Estimates from a network trained on simulations for real and hypothetical materials (not simulated directly).

We ran ML-r²SCAN+rVV10 on amorphous 61.3Al<sub>2</sub>O<sub>3</sub>·38.7BaO (remark: a learned potential made the glass) and found that its mean cationic coordination number ⟨CN⟩ is 4.99. When amorphous 79.2SiO<sub>2</sub>·16.7ZnO·3.1Al<sub>2</sub>O<sub>3</sub>·1La<sub>2</sub>O<sub>3</sub> is calculated with ML-r²SCAN+rVV10 (remark: a learned potential made the glass), the mean cationic coordination number ⟨CN⟩ is 4.01. We ran ML-r²SCAN+rVV10 on amorphous Ti59Nb30Al11 oxynitride with 43% N (remark: a learned potential made the glass) and found that its mean cationic coordination number ⟨CN⟩ is 5.25. When amorphous Al38Si27B25Zr10 oxide is calculated with ML-r²SCAN+rVV10 (remark: a learned potential made the glass), the mean cationic coordination number ⟨CN⟩ is 4.11. We ran ML-r²SCAN+rVV10 on amorphous 52.9HfO<sub>2</sub>-17.6La<sub>2</sub>O<sub>3</sub>-29.4WO<sub>3</sub> (mol%) (remark: a learned potential made the glass) and found that its mean cationic coordination number ⟨CN⟩ is 6.31. We ran ML-r²SCAN+rVV10 on amorphous Al<sub>0.36</sub>Hf<sub>0.35</sub>Si<sub>0.29</sub>O<sub>1.511</sub>N<sub>0.206</sub> (remark: a learned potential made the glass) and found that its mean cationic coordination number ⟨CN⟩ is 4.91. When amorphous 60.1GeO<sub>2</sub>-18.4Ga<sub>2</sub>O<sub>3</sub>-17.2SiO<sub>2</sub>-4.3Y<sub>2</sub>O<sub>3</sub> (mol%) is calculated with ML-r²SCAN+rVV10 (remark: a learned potential made the glass), the mean cationic coordination number ⟨CN⟩ is 4.44. When amorphous 60.9Bi<sub>2</sub>O<sub>3</sub>-13B<sub>2</sub>O<sub>3</sub>-26.1ZrO<sub>2</sub> (mol%) is calculated with ML-r²SCAN+rVV10 (remark: a learned potential made the glass), the mean cationic coordination number ⟨CN⟩ is 5.08. We ran ML-r²SCAN+rVV10 on amorphous Hf<sub>0.73</sub>Zr<sub>0.15</sub>Al<sub>0.12</sub>O<sub>1.637</sub>N<sub>0.202</sub> (remark: a learned potential made the glass) and found that its mean cationic coordination number ⟨CN⟩ is 6.13. We ran ML-r²SCAN+rVV10 on amorphous Si<sub>0.71</sub>Ca<sub>0.25</sub>Al<sub>0.04</sub>O<sub>0.742</sub>N<sub>0.658</sub> (remark: a learned potential made the glass) and found that its mean cationic coordination number ⟨CN⟩ is 4.54. When amorphous Al oxynitride with 44% N is calculated with ML-r²SCAN+rVV10 (remark: a learned potential made the glass), the mean cationic coordination number ⟨CN⟩ is 4.22. We ran ML-r²SCAN+rVV10 on amorphous 48Ta<sub>2</sub>O<sub>5</sub>-32Al<sub>2</sub>O<sub>3</sub>-20Nb<sub>2</sub>O<sub>5</sub> (mol%) (remark: a learned potential made the glass) and found that its mean cationic coordination number ⟨CN⟩ is 5.23. We ran ML-r²SCAN+rVV10 on amorphous Hf34Nb34Al32 oxide (remark: a learned potential made the glass) and found that its mean cationic coordination number ⟨CN⟩ is 5.63. When amorphous 79WO<sub>3</sub>·13GeO<sub>2</sub>·6MgO·2TiO<sub>2</sub> is calculated with ML-r²SCAN+rVV10 (remark: a learned potential made the glass), the mean cationic coordination number ⟨CN⟩ is 4.98. When amorphous 38.2TiO<sub>2</sub>-34.4SiO<sub>2</sub>-14Al<sub>2</sub>O<sub>3</sub>-13.4Nb<sub>2</sub>O<sub>5</sub> (mol%) is calculated with ML-r²SCAN+rVV10 (remark: a learned potential made the glass), the mean cationic coordination number ⟨CN⟩ is 4.75. We ran ML-r²SCAN+rVV10 on amorphous 54GeO<sub>2</sub>-25SiO<sub>2</sub>-21ZnO (mol%) (remark: a learned potential made the glass) and found that its mean cationic coordination number ⟨CN⟩ is 4.11.